AuSr2Ge [R3m, rhombohedral] was studied in ML-r2SCAN+rVV10, where its permittivity at 633 nm (ε2) equals 9.4.

Ir3NbY2Si4 [P-4m2, tetragonal] was studied in ML-r2SCAN, where its permittivity at 633 nm (ε2) equals 17.2.

Within ML-r2SCAN+rVV10, In9Sc4TeP6 [Cm, monoclinic] is found to have a permittivity at 633 nm (ε2) of 21.5.

Within ML-r2SCAN, AgAl3 [Cmcm] is found to have a permittivity at 633 nm (ε2) of 29.5.

Within ML-r2SCAN, AlMgSc2N [P4/mmm, tetragonal] is found to have a permittivity at 633 nm (ε2) of 16.9.

Ru5TiGe [P4/mmm] was studied in ML-r2SCAN, where its permittivity at 633 nm (ε2) equals 30.9.

AlMn6Ge [P4/mmm, tetragonal] was studied in ML-r2SCAN, where its permittivity at 633 nm (ε2) equals 20.7.

Within ML-r2SCAN, SiNi48Bi16B7 [P4/mmm] is found to have a permittivity at 633 nm (ε2) of 20.1.

Ni6CoZr2 [C2/m, monoclinic] was studied in ML-r2SCAN, where its permittivity at 633 nm (ε2) equals 24.9.

Within ML-r2SCAN, Pd2NiZn3Hf3 [R-3m, rhombohedral] is found to have a permittivity at 633 nm (ε2) of 20.0.

Within ML-r2SCAN, Y3Ga4 [Cmcm] is found to have a permittivity at 633 nm (ε2) of 15.5.

Within ML-r2SCAN, Sr3Al2Sn6Ge2Au27 [P-6m2, hexagonal] is found to have a permittivity at 633 nm (ε2) of 17.1.

Within ML-r2SCAN, Mg6ScY2 [P-6m2, hexagonal] is found to have a permittivity at 633 nm (ε2) of 14.5.

Ga2PtNiCo2Mn2 [P-4m2, tetragonal] was studied in ML-r2SCAN, where its permittivity at 633 nm (ε2) equals 19.2.

GaAl4Sr5 [P4/mmm, tetragonal] was studied in ML-r2SCAN, where its permittivity at 633 nm (ε2) equals 15.7.

Pd8As [I4/mmm, tetragonal] was studied in ML-r2SCAN, where its permittivity at 633 nm (ε2) equals 21.7.